Within ML-r2SCAN, Zr<sub>2</sub>La<sub>2</sub>S in C2/c is found to have an ε″(633 nm) of 21.8. Y2Pt4As2P in I-4m2 was studied in ML-r2SCAN, where its ε″(633 nm) equals 16.1. Within ML-r2SCAN, In<sub>2</sub>Pd<sub>2</sub>Ba in P4/nmm is found to have an ε″(633 nm) of 11.2. Within ML-r2SCAN, Ru<sub>2</sub>NiScN in I4/m is found to have an ε″(633 nm) of 25.8. Within ML-r2SCAN, PtPd<sub>2</sub>Ca<sub>3</sub> in P4/mmm is found to have an ε″(633 nm) of 9.1. Within ML-r2SCAN, RuZn<sub>4</sub>Ti in P4/mmm is found to have an ε″(633 nm) of 27.3. Ga<sub>3</sub>Pd<sub>4</sub>Sr<sub>2</sub>Ge in P-4m2 was studied in ML-r2SCAN, where its ε″(633 nm) equals 11.8. Within ML-r2SCAN, Pt<sub>6</sub>Pd<sub>2</sub>Zn<sub>4</sub>Sc<sub>9</sub>S<sub>3</sub> in I4/mmm is found to have an ε″(633 nm) of 13.3. Within ML-r2SCAN, GaCo<sub>3</sub> in Pm-3m is found to have an ε″(633 nm) of 18.4. ScAs<sub>6</sub>Sn<sub>6</sub> in P6/mmm was studied in ML-r2SCAN, where its ε″(633 nm) equals 33.2. Within ML-r2SCAN, TiThLaS<sub>3</sub> in P2<sub>1</sub>/m is found to have an ε″(633 nm) of 8.0. Within ML-r2SCAN, Sn<sub>2</sub>Ta<sub>5</sub>As in I4/mcm is found to have an ε″(633 nm) of 21.1. Within ML-r2SCAN, Pr3Ga4Si6 in P4/nmm is found to have an ε″(633 nm) of 26.0. Within ML-r2SCAN, BaSn3Ga5 in Cmcm is found to have an ε″(633 nm) of 35.2. In5Ni4BiSb6 in P2/m was studied in ML-r2SCAN+rVV10, where its ε″(633 nm) equals 28.4. Within ML-r2SCAN, Pt4GeAu5 in P4/mmm is found to have an ε″(633 nm) of 19.4. Cu<sub>2</sub>Zr<sub>5</sub>Eu<sub>3</sub>Ca<sub>2</sub>Si<sub>3</sub> in Cmmm was studied in ML-r2SCAN, where its ε″(633 nm) equals 16.0. Sn<sub>2</sub>AgSr<sub>2</sub>Ba<sub>2</sub>P in F-43m was studied in ML-r2SCAN, where its ε″(633 nm) equals 11.9. Pd<sub>5</sub>Cu<sub>4</sub>Co in P4/mmm was studied in ML-r2SCAN, where its ε″(633 nm) equals 19.0. Within ML-r2SCAN+rVV10, ThLaCa<sub>2</sub>N in R32 is found to have an ε″(633 nm) of 11.5. Within ML-r2SCAN, AuMgZr<sub>6</sub> in I4/mmm is found to have an ε″(633 nm) of 23.3. Within ML-r2SCAN, PtCu<sub>2</sub>Cr in P4/mmm is found to have an ε″(633 nm) of 29.0. Pt<sub>8</sub>Si<sub>2</sub>Ge in Pna2<sub>1</sub> was studied in ML-r2SCAN, where its ε″(633 nm) equals 24.4. Cd<sub>9</sub>ZrSc<sub>2</sub> in R-3m was studied in ML-r2SCAN, where its ε″(633 nm) equals 15.4. Te<sub>2</sub>Sb in I4/mmm was studied in ML-r2SCAN+rVV10, where its ε″(633 nm) equals 18.8. Ag<sub>3</sub>RhSc<sub>4</sub> in Pmm2 was studied in ML-r2SCAN, where its ε″(633 nm) equals 11.9. Co<sub>2</sub>NiRbS<sub>4</sub> in P-3m1 was studied in ML-r2SCAN, where its ε″(633 nm) equals 9.6. SnGa<sub>2</sub>Ca in P4/mmm was studied in ML-r2SCAN, where its ε″(633 nm) equals 21.0. Within ML-r2SCAN+rVV10, Bi<sub>8</sub>Te<sub>4</sub>Pt<sub>5</sub>W<sub>2</sub>I<sub>5</sub> in Amm2 is found to have an ε″(633 nm) of 16.0. Sn<sub>3</sub>ZnRh<sub>4</sub>Sr<sub>2</sub> in P-4m2 was studied in ML-r2SCAN, where its ε″(633 nm) equals 15.6. In<sub>3</sub>GaIr<sub>4</sub>Cu<sub>2</sub> in P-3m1 was studied in ML-r2SCAN, where its ε″(633 nm) equals 17.0. ZnAgGaY in P4mm was studied in ML-r2SCAN, where its ε″(633 nm) equals 18.9.